These calculated values have been blurred a little, so none is exact.

[approximate HSE06 hybrid DFT] The metastable transition level below conduction band (+6/+5) for C on O's site next to Ti on Hf's site in HfO2 (Pca21) (remark: the host may rearrange around C_O–Ti_Hf(+6); C_O–Ti_Hf(+6) may not be converged) is 3.1 eV.
When Au(111) on WO3(−101) (monoclinic tungsten trioxide structure) is treated with approximate r2SCAN+rVV10 with HSE06 band edges, the electron barrier is 0.56 eV.
The approximate HSE06 hybrid DFT prediction for the transition level above valence band (+1/0) of a copper–fluorine defect pair (Cu$_{Zn}$–F$_{O}$) in wurtzite ZnO (No. 186) is about 2.03 eV.
For a nitrogen–titanium defect pair (N$_{O}$–Ti$_{Hf}$) in HfZrO$_{4}$ (No. 7, ordered alloy phase), approximate r2SCAN meta-GGA gives the binding energy (positive if they attract) (N_O(+1) + Ti_Hf(0) → N_O–Ti_Hf(+1)) as about 0.9 eV.
System: a vacancy–vacancy defect pair (v$_{Hf}$–v$_{O}$) in m-HfO$_{2}$; functional: approximate r2SCAN meta-GGA; lowest energy found relative to the nearest pair (charge -2, 4.52 Å apart): 1.91 eV.
With the approximate r2SCAN (VASP, relaxed, cells: 2) functional, the shift of the electron barrier for a-Ti$_{0.50}$Si$_{0.50}$/Si interface model 1 with Ga_Si in plane 5 (site 2, 4 Si in the first shell) works out to about 0.78 eV.
